# Machine-learning estimates for possibly hypothetical materials

ML-r²SCAN run on hexagonal Cu2 S2 Sb1 (space group P63/mmc) finished: r2SCAN plasma frequency = 3.3 eV
ML-r²SCAN run on tetragonal As4 Co1 Mg2 Nb1 Rh2 (space group I4/mmm) finished: Drude plasma energy ħΩ_p = 3.2 eV